Surrogate-model predictions

Pnma Ir2Si(001) on Pm-3m Ca3PN(110) / ML-estimated r2SCAN+rVV10 (remark: this method failed a lab check: work of separation) / work of separation per unit area 2.21 J/m^2
thortveitite-type Y<sub>2</sub>Si<sub>2</sub>O<sub>7</sub>(111) with a La(001) overlayer / ML-estimated r2SCAN+rVV10 (remark: this method failed a lab check: a work of adhesion's change between two substrates) / interface separation energy 1.34 J/m^2
Pm-3m YPd<sub>3</sub>(100)/I4<sub>1</sub>/amd Sn(101) junction / ML-estimated r2SCAN+rVV10 / work of separation per unit area 2.97 J/m^2
rhombohedral BaSnF6(10-10) covered by hexagonal NdGa2(0001) / ML-estimated r2SCAN+rVV10 (remark: this method failed a lab check: work of separation) / work of separation per unit area 2.1 J/m^2
Fm-3m Au(111)/P6<sub>3</sub>/mmc Ti(10-10) junction / ML-estimated r2SCAN+rVV10 / work of separation per unit area 4.05 J/m^2
Fm-3m ScS(100)/I4<sub>1</sub>/amd In<sub>2</sub>S<sub>3</sub>(001) junction / ML-estimated r2SCAN+rVV10 (remark: this method failed a lab check: work of separation) / work of separation per unit area 1.25 J/m^2
Pmmn Cu<sub>3</sub>Al(100)/Fm-3m Co(110) junction / ML-estimated r2SCAN+rVV10 / work of separation per unit area 3.35 J/m^2
F-43m BAs(110)/P-3m1 BaMg<sub>2</sub>Bi<sub>2</sub>(0001) junction / ML-estimated r2SCAN+rVV10 / work of separation per unit area 0.65 J/m^2
Pm-3m TiRe(100)/Pm-3m Ni<sub>3</sub>Ge(100) junction / ML-estimated r2SCAN+rVV10 / work of separation per unit area 5.43 J/m^2
zircon-type CaCrO4(100)/rhombohedral BaSnF6(11-20) / ML-estimated r2SCAN+rVV10 / work of separation per unit area 0.4 J/m^2
Cmcm YSi(010)/P4/mmm PdHg(110) junction / ML-estimated r2SCAN+rVV10 / work of separation per unit area 2.16 J/m^2
Sn-ended 211 MAX-type Zr<sub>2</sub>SnC(0001) with a Cd(0001) overlayer / ML-estimated r2SCAN+rVV10 (remark: this method has passed no lab check, and failed one on pairs that react) / interface separation energy 1.3 J/m^2
P4<sub>2</sub>/mnm RuO<sub>2</sub>(101)/P4<sub>2</sub>/mnm TiO<sub>2</sub>(101) junction / ML-estimated r2SCAN+rVV10 (remark: this method failed a lab check: work of separation) / work of separation per unit area 2.98 J/m^2
Pm-3m FeCo(110)/P4<sub>2</sub>/mnm MnF<sub>2</sub>(100) junction / ML-estimated r2SCAN+rVV10 (remark: this method failed a lab check: work of separation) / work of separation per unit area 0.96 J/m^2
Im-3m Mo(100) on P4/mmm SrNb4O6(001) / ML-estimated r2SCAN+rVV10 / work of separation per unit area 2.29 J/m^2
I4/mmm Ba2ZrS4(001) on Fm-3m LiCl(100) / ML-estimated r2SCAN+rVV10 / work of separation per unit area 0.36 J/m^2
Pm-3m PaIr<sub>3</sub>(110)/I4/mmm Th<sub>2</sub>N<sub>2</sub>Te(103) junction / ML-estimated r2SCAN+rVV10 (remark: this method failed a lab check: work of separation) / work of separation per unit area 2.51 J/m^2
Fm-3m Ir(100)/Im-3m W(111) junction / ML-estimated r2SCAN+rVV10 / work of separation per unit area 6.06 J/m^2
Al-ended 211 MAX-type Ti<sub>2</sub>AlN(0001) with a Nb(110) overlayer / ML-estimated r2SCAN+rVV10 (remark: this method has passed no lab check, and failed one on pairs that react) / interface separation energy 3.74 J/m^2
P6/mmm BaAg5(0001) on P63/mmc La(0001) / ML-estimated r2SCAN+rVV10 / work of separation per unit area 1.97 J/m^2
W5Si3-type Mo<sub>5</sub>Si<sub>3</sub>(101) with a V(110) overlayer / ML-estimated r2SCAN+rVV10 (remark: this method has passed no lab check, and failed one on pairs that react) / interface separation energy 5.16 J/m^2
P-6m2 TaN(10-11)/R-3m RbDyO<sub>2</sub>(10-11) junction / ML-estimated r2SCAN+rVV10 (remark: this method failed a lab check: work of separation) / work of separation per unit area 0.76 J/m^2
Pm-3m LaSn<sub>3</sub>(110)/P6/mmm NbAu<sub>2</sub>(10-10) junction / ML-estimated r2SCAN+rVV10 / work of separation per unit area 3.27 J/m^2
Fm-3m Pt(110) on Pbam PbZrO3(100) / ML-estimated r2SCAN+rVV10 (remark: this method failed a lab check: work of separation) / work of separation per unit area 1.32 J/m^2